Estimates, from a fitted model

For each compound: ML-estimated energy gap [eV]; ML-estimated highest phonon frequency [cm-1]; ML-estimated linear thermal expansion coefficient [10⁻⁶ K⁻¹]; ML-estimated bulk modulus [gigapascals]
Cu₂CdSnS₃.₈Te₀.₂: 1.34, 347, 8.6, 65
Dy₆TeO₁₂: 4.34, 720, 9.2, 168
Cs₀.₂Nb₃O₁₂Rb₀.₈Te₂: 3.48, 948, 10.5, 68
Pb₀.₉₅Mn₀.₀₅Te₀.₄₅Se₀.₃₅S₀.₂: 0.37, 87.2, 19.1, 44.8
Ba₇Sn₃.₇₅Ge₁.₂₅S₁₅: 2.52, 395, 14.2, 34.1
Rb₃Ag₉(PSe₄)₄: 1.98, 430, 18.3, 30.6
Sr2Al1.31Cr0.69O5: 3.44, 816, 10.1, 121
Cs₂WO₀.₅₆Br₅.₄₄: 1.01, 442, 33.3, 13.1